rhombohedral Ca2MgSn3Bi6O18 in R-3
functional: ML-r2SCAN
energy separation to the next conduction band: 0.2 eV

triclinic Se18H10F2N2O in P-1
functional: ML-r²SCAN+rVV10
energy separation to the next conduction band: 0.1 eV

monoclinic Al3O4(OH) in Cc
functional: ML-r2SCAN
energy separation to the next conduction band: 1.9 eV

hexagonal C12H19Cl3B2O in P6222
functional: ML-r²SCAN+rVV10
energy separation to the next conduction band: 0.0 eV

triclinic CaLa11SbTeSe19 in P-1
functional: ML-r²SCAN+rVV10
energy separation to the next conduction band: 0.6 eV

rhombohedral cesium hexafluoroiodate(V) in R-3
functional: ML-r2SCAN
energy separation to the next conduction band: 0.1 eV

SbS2F in C2/c
functional: ML-r2SCAN
energy separation to the next conduction band: 0.4 eV

orthorhombic Ag2AsOCl5 in Imm2
functional: ML-r2SCAN
energy separation to the next conduction band: 2.0 eV

SrPH in P21/m
functional: ML-r2SCAN
energy separation to the next conduction band: 0.9 eV

triclinic C12H9ClN2O2Ta in P-1
functional: ML-r²SCAN+rVV10
energy separation to the next conduction band: 0.1 eV

orthorhombic potassium calcium iodide in Cmcm
functional: ML-r²SCAN+rVV10
energy separation to the next conduction band: 0.1 eV

hexagonal TlV3O6(BiO3)2 in P63
functional: ML-r²SCAN+rVV10
energy separation to the next conduction band: 0.0 eV